Surrogate-model predictions

According to estimated HSE06, Ba on the Si sublattice immediately neighbouring interstitial Fe in alpha-quartz SiO2 (remark: shallow levels aren't counted) has a ε(+2/+1) referenced to the valence band edge of 0.73 eV.